monoclinic Dy4FeOS6 (space group Cm) | ML-r2SCAN shifted to the HSE06 gap | long-wavelength refractive index 2.44
hexagonal Sc2S3 (space group P63mc) | ML-r2SCAN shifted to the HSE06 gap | long-wavelength refractive index 2.56
CaP8N14 (space group Cmcm) | ML-r2SCAN shifted to the HSE06 gap | long-wavelength refractive index 1.95
orthorhombic AcF3 (space group Pnma) | ML-r2SCAN shifted to the HSE06 gap | long-wavelength refractive index 1.583
monoclinic KRhP2O7 (space group P21/c) | ML-r2SCAN shifted to the HSE06 gap | long-wavelength refractive index 1.75
monoclinic Bi2Se2O5(SeO3)2 (space group C2/c) | ML-r2SCAN shifted to the HSE06 gap + spin-orbit coupling | long-wavelength refractive index 2.08
Rb3NaYBi2BS8 (space group R3) | ML-r2SCAN shifted to the HSE06 gap + spin-orbit coupling | long-wavelength refractive index 2.43
InTl(SeH)2 (space group I4/m) | ML-r2SCAN shifted to the HSE06 gap | long-wavelength refractive index 2.54
monoclinic Ca3Ge2As4 (space group P21/c) | ML-r2SCAN shifted to the HSE06 gap | long-wavelength refractive index 3.23
tetragonal Cs6Na2Si3Pb5 (space group P-42c) | ML-r2SCAN shifted to the HSE06 gap | long-wavelength refractive index 3.07
monoclinic HfF2Cl2 (space group P2/c) | ML-r2SCAN+rVV10 shifted to the HSE06 gap | long-wavelength refractive index 1.75
Li2ZnW2O8 (space group P-1) | ML-r2SCAN shifted to the HSE06 gap | long-wavelength refractive index 2.10
FeIn2GaO6 (space group Pmma) | ML-r2SCAN+U shifted to the HSE06 gap | long-wavelength refractive index 2.05
monoclinic C8H12N6O6 (space group P21/c) | ML-r2SCAN+rVV10 shifted to the HSE06 gap | long-wavelength refractive index 1.74
RbCsIn2Te4 (space group P1) | ML-r2SCAN+rVV10 shifted to the HSE06 gap | long-wavelength refractive index 2.45
MgGe(LaO3)2 (space group R-3) | ML-r2SCAN shifted to the HSE06 gap | long-wavelength refractive index 2.01
trigonal V3Ga2Se2O12 (space group P3) | ML-r2SCAN+U shifted to the HSE06 gap | long-wavelength refractive index 2.07
rhombohedral Be3NiO4 (space group R-3c) | ML-r2SCAN+U shifted to the HSE06 gap | long-wavelength refractive index 1.81
Ac3Mg2BTe2S6 (space group P21/m) | ML-r2SCAN shifted to the HSE06 gap | long-wavelength refractive index 2.54
monoclinic Ba2ZnRhO6 (space group P21/c) | ML-r2SCAN shifted to the HSE06 gap | long-wavelength refractive index 3.02
monoclinic MnCoTe2W2O12 (space group C2) | ML-r2SCAN+U shifted to the HSE06 gap | long-wavelength refractive index 2.22
orthorhombic Ge7H11LaN10O6 (space group I212121) | ML-r2SCAN+rVV10 shifted to the HSE06 gap | long-wavelength refractive index 1.78
monoclinic BaSe3 (space group P21/c) | ML-r2SCAN+rVV10 shifted to the HSE06 gap | long-wavelength refractive index 2.72
triclinic Bi3O2(MnO4)2 (space group P-1) | ML-r2SCAN shifted to the HSE06 gap | long-wavelength refractive index 2.86